Surrogate-model predictions

[ML-r2SCAN+rVV10] film of Be(101̄1) on Zr₅Si₃(101̄0): ideal work of separation = 3.45 J/m^2